Machine-learning estimates, not calculations

According to estimated r2SCAN+rVV10, the orthorhombic Ti₆Ge₅(010)/rhombohedral NaTmS₂(101̄4) interface (remark: this method failed a lab check: work of separation) has a work of separation of 1.1 J/m².
At the estimated r2SCAN+rVV10 level, the Hf-terminated HfB₂(0001)–Mo(110) interface (remark: this method has passed no lab check, and failed one on pairs that react) shows a work of separation of 5 J/m².
At the estimated r2SCAN+rVV10 level, the trigonal PtSe₂(0001)/tetragonal MnIr(110) interface shows a work of separation of 1.8 J/m².
According to estimated r2SCAN+rVV10, Pmmn Cu3Sn(100) on Fm-3m Co2MnSi(110) has a work of separation of 3.1 J/m².
According to estimated r2SCAN+rVV10, Pmmn Cu3Sn(100) on P63/mmc Ru(10-11) has a work of separation of 4.1 J/m².
At the estimated r2SCAN+rVV10 level, the cubic NbC(100)/hexagonal CuScO₂(101̄0) interface (remark: this method failed a lab check: work of separation) shows a work of separation of 1.3 J/m².
According to estimated r2SCAN+rVV10, the hexagonal LaZn₅(0001)/tetragonal MnIr(112) interface has a work of separation of 3.5 J/m².
According to estimated r2SCAN+rVV10, the β-silicon nitride-structured Si₃N₄(101̄0)–AgMg(110) interface (remark: this method failed its lab check) has a work of separation of 1.7 J/m².
At the estimated r2SCAN+rVV10 level, La(111) on NbB(010) (CrB structure) (remark: this method has passed no lab check, and failed one on pairs that react) shows a work of separation of 3.1 J/m².
According to estimated r2SCAN+rVV10, P63/mmc Cd(0001) on Pnma Ni2Si(100) has a work of separation of 2.3 J/m².
According to estimated r2SCAN+rVV10, the NaCl-type NaI(100)/cubic PbTiO₃(100) interface has a work of separation of 0.4 J/m².
According to estimated r2SCAN+rVV10, P63/mmc MnTe(0001) on I41/amd LuVO4(100) has a work of separation of 0.3 J/m².
At the estimated r2SCAN+rVV10 level, the trigonal La₂O₃(0001)/orthorhombic Pb₃O₄(110) interface shows a work of separation of 0.6 J/m².
According to estimated r2SCAN+rVV10, the tetragonal Pd₄Se(110)/rhombohedral Bi₂Te₂S(0001) interface (remark: this method failed a lab check: work of separation) has a work of separation of 1.6 J/m².
At the estimated r2SCAN+rVV10 level, the L12 TmIn₃(100)/hexagonal NiSb(101̄1) interface shows a work of separation of 2.4 J/m².
At the estimated r2SCAN+rVV10 level, the tetragonal Hf₂Si(101)/orthorhombic Ag₂BaSnSe₄(001) interface (remark: this method failed a lab check: work of separation) shows a work of separation of 1.9 J/m².